Estimates for ideal, clean interfaces

Ir (001)–rock salt-type TaN (001) interface
functional: ML-predicted r2SCAN+rVV10
remark: this method has passed no lab check, and failed one on pairs that react
work of separation: 4.94 J/m2

NaF (100) (Fm-3m) grown on Ca₂AsI (0001) (R-3m)
functional: ML-predicted r2SCAN+rVV10
work of separation: 0.14 J/m2

P-6m2 WC(10-10) on I4/mmm Y2BiO2(103)
functional: ML-predicted r2SCAN+rVV10
work of separation: 1.54 J/m2

MoO₂ (100) (P4₂/mnm) grown on Nb₃B₄ (001) (Immm)
functional: ML-predicted r2SCAN+rVV10
work of separation: 3.03 J/m2

ZrPtGe (101) (Pnma) grown on Ti₃Ge (101) (I-4)
functional: ML-predicted r2SCAN+rVV10
work of separation: 3.78 J/m2

P6/mmm ThIr5(0001) on Im-3m W(110)
functional: ML-predicted r2SCAN+rVV10
work of separation: 6.38 J/m2

TmMg (110) (Pm-3m) grown on Mg (0001) (P6₃/mmc)
functional: ML-predicted r2SCAN+rVV10
work of separation: 1.67 J/m2

CuAu₃ (100) (Pm-3m) grown on YB₂ (11-20) (P6/mmm)
functional: ML-predicted r2SCAN+rVV10
work of separation: 3.19 J/m2

Ba₃SnO (100) (Pm-3m) grown on ZrS (001) (P4/nmm)
functional: ML-predicted r2SCAN+rVV10
work of separation: 1 J/m2

YbHg (111) (Pm-3m) grown on Ta₅N₆ (0001) (P6₃/mcm)
functional: ML-predicted r2SCAN+rVV10
work of separation: 2.8 J/m2

HfB₂ (0001) (P6/mmm) grown on VIr₃ (111) (Pm-3m)
functional: ML-predicted r2SCAN+rVV10
work of separation: 6.16 J/m2

Cu₃Sn (100) (Pmmn) grown on HoRh (111) (Pm-3m)
functional: ML-predicted r2SCAN+rVV10
work of separation: 2.84 J/m2

R-3m Bi4Se3(0001) on Pnma Ir2Si(010)
functional: ML-predicted r2SCAN+rVV10
work of separation: 1.36 J/m2

NaHoS₂ (0001) (R-3m) grown on SiGe (110) (F-43m)
functional: ML-predicted r2SCAN+rVV10
work of separation: 0.34 J/m2

GaN (110) (F-43m) grown on PbTe (100) (Fm-3m)
functional: ML-predicted r2SCAN+rVV10
work of separation: 1.06 J/m2

TaS₃ (10-2) (P2₁/m) grown on NbN (10-10) (P-6m2)
functional: ML-predicted r2SCAN+rVV10
work of separation: 0.35 J/m2

HoRh (110) (Pm-3m) grown on CuInSe₂ (110) (I-42d)
functional: ML-predicted r2SCAN+rVV10
remark: this method failed a lab check: work of separation
work of separation: 1.94 J/m2

ZrCoBi (100) (F-43m) grown on CaSe (100) (Fm-3m)
functional: ML-predicted r2SCAN+rVV10
work of separation: 1.53 J/m2

P-3m1 Ti2O(10-10) on Im-3m Nb(110)
functional: ML-predicted r2SCAN+rVV10
work of separation: 4.43 J/m2

Cmcm SrSn(001) on F-43m TiNiSn(110)
functional: ML-predicted r2SCAN+rVV10
remark: this method failed a lab check: work of separation
work of separation: 1.85 J/m2

Pm-3m ScRh3(110) on Pm-3m HfRu(111)
functional: ML-predicted r2SCAN+rVV10
work of separation: 5.03 J/m2

Cmcm TaB(010) on Ibam V6Si5(010)
functional: ML-predicted r2SCAN+rVV10
work of separation: 4.78 J/m2

P63/mmc Tb(10-11) on P63/mmc Zr(10-10)
functional: ML-predicted r2SCAN+rVV10
work of separation: 2.59 J/m2

Ce(111) on ZrC(110) (rock salt structure)
functional: ML-predicted r2SCAN+rVV10
remark: this method has passed no lab check, and failed one on pairs that react
work of separation: 3.72 J/m2